Machine-learning estimates for known or invented materials

Q: What does ML-GGA-PBEsol give for hexagonal BaAgGe [P6$_3$/mmc]?
A: The DOS at the Fermi level is 0.87 per eV per atom.

Q: What does ML-r²SCAN give for LaRhHfGa2 [P4/nmm]?
A: The DOS at the Fermi level is 0.63 per eV per atom.